# Approximate values from a learned model for materials that may not exist (not first-principles results)

compound; theory; remark; conduction band step from the first layer to the second layer [eV]
PbTiO₃/LaAl₀.₅Sc₀.₅O₃ heterostructure on CaTiO₃(001); an ML model of a dielectric-dependent hybrid with spin–orbit coupling; this method failed a lab check; 2.81
PbSnO₃/Ba₀.₅Pb₀.₅Zr₀.₇₅Hf₀.₂₅O₃ heterostructure on La₀.₅Bi₀.₅In₀.₅Y₀.₅O₃(001); an ML model of a dielectric-dependent hybrid with spin–orbit coupling; this method failed a lab check; 1.33
β-Al1.25In0.25Ga0.5O3/β-Al0.75Ga1.25O3 on β-Al0.25Ga1.75O3(−201); an ML model of a dielectric-dependent hybrid with spin–orbit coupling; this method failed a lab check; -0.19
LaAl₀.₅Ga₀.₅O₃/PbZrO₃ heterostructure on PbSnO₃(001); an ML model of a dielectric-dependent hybrid with spin–orbit coupling; this method failed a lab check; -1.01
PbZr₀.₂₅Sn₀.₇₅O₃/CaSnO₃ heterostructure on PbZr₀.₂₅Sn₀.₇₅O₃(001); an ML model of a dielectric-dependent hybrid with spin–orbit coupling; this method failed a lab check; -0.52
Sr0.5Ca0.5SnO3/Ba0.5Sr0.5GeO3 on LaGa0.25Sc0.75O3(001); an ML model of a dielectric-dependent hybrid with spin–orbit coupling; this method failed a lab check; -2.11
Ba₀.₅Pb₀.₅Zr₀.₅Ge₀.₅O₃/CaHfO₃ heterostructure on CaZrO₃(001); an ML model of a dielectric-dependent hybrid with spin–orbit coupling; this method failed a lab check; 1.65
Sr₀.₅Pb₀.₅TiO₃/K₀.₅Na₀.₅Nb₀.₅Sb₀.₅O₃ heterostructure on KNbO₃(001); an ML model of a dielectric-dependent hybrid with spin–orbit coupling; this method failed a lab check; 0.52
SrHfO₃/KTaO₃ heterostructure on Sr₀.₅Pb₀.₅Zr₀.₇₅Ge₀.₂₅O₃(001); an ML model of a dielectric-dependent hybrid with spin–orbit coupling; this method failed a lab check; -2.36
PbTiO₃/KTa₀.₅Nb₀.₅O₃ heterostructure on KNbO₃(001); an ML model of a dielectric-dependent hybrid with spin–orbit coupling; this method failed a lab check; -0.17
NaSbO₃/SrSnO₃ heterostructure on Ba₀.₅Sr₀.₅HfO₃(001); an ML model of a dielectric-dependent hybrid with spin–orbit coupling; this method failed a lab check; 1.34
β-AlIn₀.₂₅Ga₀.₇₅O₃/β-AlGaO₃ heterostructure on β-Ga₂O₃(001); an ML model of a dielectric-dependent hybrid with spin–orbit coupling; this method failed a lab check; 0.36